The numbers that follow are not calculations or measurements: all are machine-learned estimates of what the specified method would give. Some random noise has been added.

The dopant segregation energy (positive if the dopant prefers the semiconductor interior to every interface site) that surrogate r2SCAN assigns to an extra Al atom between lattice sites at the silicon(001) face beneath a layer of ZrNi₂Si₂ (remark: an idealized interface) is -1.4 eV.
This section concerns the silver-lanthanum pair (Ag_Si–La_Si) in HfSiO4 (I4_1/amd), whose binding energy for neutral defects (positive means attraction) in surrogate HSE06 is 0.69 eV.
For reference, the surrogate r2SCAN interface segregation energy (lowest-energy interface site minus semiconductor bulk site) for the Sb_Si substitutional defect at the buried interface of palladium diarsenide-covered silicon(001) (remark: an idealized interface) is -1.0 eV.
Turning to P occupying one Si site at the thallium (hcp)/silicon(001) interface (remark: an idealized interface), the surrogate r2SCAN segregation energy (minimum dopant energy over interface sites minus its energy within the semiconductor) amounts to about -0.8 eV.
For the phosphorus–yttrium complex (P$_\text{Si}$–Y$_\text{Ge}$) in zinc-blende GeSi (ordered alloy structure), we find the surrogate HSE06 binding energy for neutral pair from neutral constituents (positive if bound) to be about 2.5 eV.
Our surrogate r2SCAN estimate of the relaxed interfacial work of separation for a layer of niobium(110) on a substrate of YB-terminated yttrium diboride (112̄1) with N at a dose of 1.0e15 cm^-2 sandwiched between them (remark: not checked against measurements) is about 2.65 J/m².
Property: association energy for neutral pair from neutral constituents (positive means attraction); system: the Y_Si–Mn_Ge pair in zinc blende SiGe (F-43m, an ordered alloy); surrogate HSE06 value: 1.9 eV.
In surrogate r2SCAN, the relaxed separation energy per unit area associated with a film of platinum(001) on strontium hafnate (001) with H impurities at 1.4e15 cm⁻² at the interface (remark: not checked against measurements) is about 0.7 J/m².
Property: pair binding energy for neutral pair from neutral constituents (positive means attraction); system: the Si_F–Si_F center in CaF2 (Fm-3m); surrogate HSE06 value: about 0.7 eV.
For the relaxed work of adhesion for the interface between niobium(110) and lanthanum oxide (0001) containing 5.3e14 S atoms per square centimetre (remark: this method failed a lab check: a work of adhesion's change between two substrates), the surrogate r²SCAN+rVV10 value is 0.76 J/m².
For the a-Zn₀.₇Zr₀.₃O₁.₃/silicon(001) heterointerface hosting P substituting for Si (remark: an idealized interface; a learned potential made the glass), the interfacial segregation energy (energy at the preferred interface site, taking the semiconductor interior as zero) expected from surrogate r2SCAN is -0.9 eV.
Evaluating the segregation energy per dopant atom for an interface between NiGa (CsCl type) and SiGe(001) containing a single Co interstitial (remark: an idealized interface) with surrogate r2SCAN gives -2.0 eV.
With surrogate r2SCAN, the interfacial work of separation for molybdenum(110) on lanthanum scandate (010) with an amount of O equivalent to 0.22 ML where the two meet (remark: not checked against measurements) is about 1.4 J/m².
When one Al atom in an interstitial position at the interface of chromium monogermanide (FeSi type) on silicon(111) (remark: an idealized interface) is treated with surrogate r2SCAN, the interfacial dopant segregation energy is -2.2 eV.
For an interstitial Ru atom bound to a complex of one vacancy and four Ga on adjoining lattice sites in diamond-cubic germanium, the interstitial binding energy (relative to the existing neutral cluster and a distant neutral interstitial, positive if bound) at the surrogate HSE06 level of theory is 2.6 eV.
